Estimated by a model fitted to DFT

We ran ML-r²SCAN+rVV10 on P6/mmm CoSn(20-21) on Fm-3m Au(111) and found that its work of separation per unit area is 2.2 J/m2.
We ran ML-r²SCAN+rVV10 on a CuSe2 (001) (Pnnm)/YOF (0001) (R-3m) stack (remark: this method failed a lab check: work of separation) and found that its work of separation per unit area is 0.3 J/m2.